compound; method; remark; Ec − EF at the interface [eV]
1L-BiOI in contact with In (101); ML-r2SCAN+rVV10 with HSE06 band edges; this method failed a lab check; -0.4
1L-MoSSe (S side down) in contact with As (01-12); ML-r2SCAN+rVV10 with HSE06 band edges; this method failed a lab check; 0.3
monolayer SnSe2 on TiTe2; ML-r2SCAN+rVV10 with HSE06 band edges; this method failed a lab check; 0.2
1L-WSi₂N₄ in contact with NbN (100); ML-r2SCAN+rVV10 with HSE06 band edges; this method failed a lab check; 0.1